Rough figures, taken from calculations and perturbed at random

Compound; Space group; Case; Method; Remark; Result
low quartz (SiO2); -; substitutional germanium impurity at the silicon site complexed with a missing oxygen atom; approximate HSE; the host may rearrange around Ge_Si–v_O(-2); pair binding energy (Ge_Si′ + V_O′ -> (Ge_Si–V_O)′′, positive means attraction) 2.13 eV
YF3; Pnma; P migration by the interstitial mechanism, orthorhombic, charge -1; approximate r²SCAN; -; migration energy barrier along the [0 1 0] direction 1.3 eV
h-BN; P63/mmc; boron antisite on the nitrogen site complexed with the hydrogen interstitial; approximate HSE; "B_N–H_i(-3) may not be converged; at or just beyond a band edge in HSE06"; (1-/3-) CTL above the VBM 5.34 eV
2H-WS2; -; substitutional molybdenum impurity at the tungsten site complexed with a missing sulfur atom; approximate HSE; -; pair binding energy (neutral pair from neutral constituents, positive means attraction) -0.14 eV
baddeleyite-type HfO2; -; substitutional fluorine impurity at the oxygen site complexed with a missing hafnium atom; approximate HSE; "the host may rearrange around F_O–v_Hf(+2); a lower state of F_O–v_Hf(+2) may be missing; the host may rearrange around F_O–v_Hf(+1)"; (2+/1+) CTL above the VBM 0.29 eV
wurtzite GaN; P63mc; substitutional arsenic impurity at the nitrogen site complexed with a substitutional calcium impurity at the gallium site; approximate HSE; As_N–Ca_Ga can rearrange into a lower defect; (3+/2+) CTL above the VBM 0.65 eV
β-Si3N4; -; substitutional germanium impurity at the silicon site complexed with a substitutional phosphorus impurity at the silicon site; approximate HSE; "Ge_Si–P_Si(-3) has rearranged away from the named sites; some electrons of Ge_Si–P_Si(-3) may be the host's own"; pair binding energy (Ge_Si′′ + P_Si′ -> (Ge_Si–P_Si)′′′, positive means attraction) -0.28 eV
hafnon (HfSiO4); -; substitutional aluminum impurity at the silicon site complexed with a substitutional titanium impurity at the hafnium site; approximate HSE; -; (0/1-) CTL above the VBM 0.85 eV